ML-r2SCAN+D3 predicts that a-S68Ge18As14 (remark: a learned potential made the glass) has a predicted band gap (tail states excluded) of 2.38 eV.
ML-DFT-HSE06 predicts that a-Ge0.48Ta0.44Al0.08O1.16N0.68 (remark: a learned potential made the glass) has a predicted energy gap including band tails of 3.32 eV.
ML-DFT-HSE06 gives amorphous Si57Mg18Y17Sc8 oxide (remark: a learned potential made the glass) a predicted energy gap including band tails of 5.72 eV.
ML-DFT-HSE06 gives amorphous Si46Mg34Sr20 oxide (remark: a learned potential made the glass) a predicted energy gap including band tails of 5.36 eV.
ML-DFT-HSE06 predicts that a-S69Te23Ge8 (remark: a learned potential made the glass) has a predicted band gap (tail states excluded) of 2.15 eV.
ML-DFT-r2SCAN predicts that a-La2O3-Sc2O3-SiO2-TiO2 (molar ratio 30.5:25.8:21.9:21.9) (remark: a learned potential made the glass) has a predicted energy gap including band tails of 3.70 eV.
ML-DFT-HSE06 predicts that amorphous Si29Ga7Te64 (remark: a learned potential made the glass) has a predicted band gap (tail states excluded) of 1.76 eV.
ML-DFT-r2SCAN predicts that amorphous Si73Sc22Al5 oxide (remark: a learned potential made the glass) has a predicted energy gap including band tails of 4.40 eV.